Estimates, from a fitted model

Columns: ML-estimated volume resistivity [μΩ cm]; ML-estimated melting temperature [K]
CeCo₂Pt₉ intermetallic: 43.5, 1658
RbEu(CuSb)4: 80, 1107
Ni₅Sb₃ (nickel antimonide) [P6₃/mcm]: 44.8, 1306
YPdSi (yttrium palladium silicide): 70, 1853
Ce₁₁Pd₄Cu₉ intermetallic: 107, 922
ZrBiRu intermetallic [P-62m]: 184, 1652
FeBi₃ intermetallic: 190, 692
Mn3Ni2Ge: 77, 1328